# Properties predicted by machine learning for real and hypothetical materials (not calculations)

Formula & Theory & Remark & Work of separation [J/m²] \\
\hline
thallium(0001)/W-terminated tungsten carbide-type tungsten carbide (0001) interface & ML-r2SCAN+rVV10 & this method failed a lab check & 2.06 \\
Re(0001) on HfC(110) (rock salt structure) & ML-r2SCAN+rVV10 & this method failed a lab check & 5.14 \\
rhodium(111)/CrB-type vanadium monoboride (111) interface & ML-r2SCAN+rVV10 & this method failed a lab check & 5.27 \\
CoAl(110) on BaO-ended BaSnO3(001) (cubic perovskite structure) & ML-r2SCAN+rVV10 & this method failed a lab check & 0.79 \\
cobalt(0001)/Mo-terminated CuAl2-type dimolybdenum boride (001) interface & ML-r2SCAN+rVV10 & this method failed a lab check & 5.02 \\
titanium nitride (001)/lithium niobate-type lithium niobate (11−20) interface & ML-r2SCAN+rVV10 & this method failed a lab check & 1.66 \\
titanium aluminide (101)/Ti-terminated aluminium diboride-type titanium diboride (0001) interface & ML-r2SCAN+rVV10 & this method failed a lab check & 4.39 \\
Sb(0001) on HfSi2(101) (C49 structure) & ML-r2SCAN+rVV10 & this method failed a lab check & 0.84 \\
CoAl(110) on HfGeO4(112) (scheelite structure) & ML-r2SCAN+rVV10 & this method failed a lab check & 2.00 \\
Ir(111) on Ti2N(101) (anti-rutile structure) & ML-r2SCAN+rVV10 & this method failed a lab check & 4.34 \\
palladium(111)/YB-terminated aluminium diboride-type yttrium diboride (11−21) interface & ML-r2SCAN+rVV10 & this method failed a lab check & 4.04 \\
iridium(001)/MoSi-terminated W5Si3-type pentamolybdenum trisilicide (110) interface & ML-r2SCAN+rVV10 & this method failed a lab check & 5.66 \\
palladium(001)/zircon-type hafnium silicate (100) interface & ML-r2SCAN+rVV10 & this method failed a lab check & 1.08 \\
strontium(111)/C40-type tantalum disilicide (10−11) interface & ML-r2SCAN+rVV10 & this method failed a lab check & 2.01 \\
Sr(111) on Hf-ended SrHfO3(010) (orthorhombic perovskite structure) & ML-r2SCAN+rVV10 & this method failed a lab check & 1.41 \\
V(110) on B-ended ScB2(11−21) (aluminium diboride structure) & ML-r2SCAN+rVV10 & this method failed a lab check & 5.61 \\